Estimated by a model fitted to DFT

According to estimated r2SCAN+rVV10, a hexagonal PtSb(10-11)/tetragonal Zr2Si(101) stack has a work of separation of 3.3 J/m².

According to estimated r2SCAN+rVV10, a face-centered cubic Th(100)/trigonal SrZn2P2(10-11) stack (remark: this method failed a lab check: work of separation) has a work of separation of 1.3 J/m².

At the estimated r2SCAN+rVV10 level, an orthorhombic TcP3(100)/corundum-type Cr2O3(10-11) stack shows a work of separation of 1.9 J/m².

At the estimated r2SCAN+rVV10 level, an orthorhombic CrB(111)/face-centered cubic Pd(111) stack shows a work of separation of 4.1 J/m².

At the estimated r2SCAN+rVV10 level, Zr(0001)/Al-terminated Ti3AlC2(0001) (312 MAX type) (remark: this method has passed no lab check, and failed one on pairs that react) shows a work of separation of 3.5 J/m².

At the estimated r2SCAN+rVV10 level, Pa-3 PdSb2(100) on Fm-3m Ag(100) shows a work of separation of 1.5 J/m².

According to estimated r2SCAN+rVV10, a cubic LaPb3(100)/orthorhombic Fe3Al2Si4(010) stack has a work of separation of 2.1 J/m².

According to estimated r2SCAN+rVV10, P-31m Ta2N(0001) on Cmcm ZrGe2(010) has a work of separation of 4.8 J/m².

According to estimated r2SCAN+rVV10, a hexagonal BN(0001)/cubic InP(111)B stack has a work of separation of 0.3 J/m².

At the estimated r2SCAN+rVV10 level, a monoclinic V2O5(001)/monoclinic Ga2O3(100) stack shows a work of separation of 0.2 J/m².

At the estimated r2SCAN+rVV10 level, P-4m2 HgCdTe2(112) [zincblende (110)] on Cmcm Ta3N5(001) shows a work of separation of 0.5 J/m².

According to estimated r2SCAN+rVV10, a cubic HfRu(110)/B1 LiF(100) stack (remark: this method failed a lab check: work of separation) has a work of separation of 0.6 J/m².